ML-r2SCAN, from the Fermi surface predicts that hexagonal Ni₂Ge [P6₃/mmc, hexagonal] has an average plasma frequency of 5.30 eV.